At the ML-r2SCAN+rVV10 level, a-TaNbGeZrOx (Ta:Nb:Ge:Zr = 67:14:10:9) (remark: a learned potential made the glass) shows a density of 6.56 g/cm³.